1. (100) GeW2O6 surface (P-42_1m, No. 113): ML-r²SCAN electron work function 5.03 eV